Surrogate-model predictions

When the nearest-neighbour configuration of the Li_i defect and the S-on-C substitution in diamond is calculated with ML-HSE06, the defect-pair binding energy for S_C(0) + Li_i(+1) → S_C–Li_i(+1) is 1.78 eV.
When vacancy-assisted Na on Al sites (with V_Al) carrying total charge -5 in Al2O3 (corundum) is calculated with surrogate r2SCAN, the migration energy is 2.49 eV.
We ran ML-predicted HSE06 on S interstitial in the -2 charge state in YOF (rhombohedral) and found that its activation energy for migration is 1.56 eV.
We ran ML-estimated HSE06 on a complex of the Fe_Ti substitutional defect and a single P atom replacing O at nearest-neighbour separation in anatase TiO2 [I41/amd] and found that its binding energy of the pair in charge state +1 is 0.98 eV.
We ran estimated r2SCAN on Re_C–V_C pair in rock-salt TiC and found that its activation energy for migration is 4.59 eV.
We ran ML-predicted r2SCAN on mobile interstitial Ag [0] in HfZrO4 (ordered ferroelectric) and found that its diffusion barrier is 1.16 eV.
When the Ca_Sn-I_O pair in tetragonal rutile SnO2 is calculated with surrogate HSE06, the binding energy (positive if they attract) (Ca_Sn(0) + I_O(+3) → Ca_Sn–I_O(+3)) is 3.29 eV.
When a nearest-neighbor pair of a Br atom occupying an O site and an As_Hf substitution in o-HfO2 [Pca21] is calculated with ML-predicted HSE06 (remark: shallow levels aren't counted), the +4/+2 level, VBM-referenced is 0.52 eV.
When one F atom in an interstitial position as a nearest neighbour of an interstitial Cr atom in zinc-blende AlAs is calculated with ML-estimated HSE06, the binding energy of the neutral pair is 1.89 eV.
We ran ML-estimated HSE06 on Cd on Ga's site next to Lu on Ga's site in cubic GaP and found that its binding energy (positive if they attract) (Fermi level at mid-gap) is 0.01 eV.
We ran ML-estimated DFT-HSE06 on a pair made of a vanadium interstitial and substitutional Ge in Si and found that its complex binding energy for Ge_Si⁰ + vanadium_i⁰ -> (Ge_Si-vanadium_i)⁰ (positive = bound) is 0.03 eV.
We ran ML-estimated HSE06 on tin substituting for aluminum next to zinc at an aluminum site in wurtzite AlN (remark: shallow levels aren't counted) and found that its ε(+1/0) − E_V is 0.41 eV.
When a nearest-neighbor pair of sulfur substituting for oxygen and arsenic on the oxygen site in β-Ga2O3 is calculated with surrogate HSE06 (remark: shallow levels aren't counted), the +3/+1 level, VBM-referenced is 1.64 eV.
We ran surrogate HSE06 on the V_As defect with one Cd atom in place of a host Ga atom as its nearest neighbour in zinc-blende GaAs [F-43m] and found that its energy lowering upon pairing, Cd_Ga(-1) + v_As(-1) → Cd_Ga–v_As(-2) is 0.44 eV.
When the Al_Ca-Ga_Ca complex in fluorite CaF2 is calculated with surrogate HSE06, the binding energy with the Fermi level at the conduction band's bottom is 0.74 eV.
We ran ML-predicted HSE06 on the Ti_Ge-H_i complex in hexagonal GeO2 (remark: shallow levels aren't counted) and found that its location of ε(+1/-1) above the valence band edge is 4.57 eV.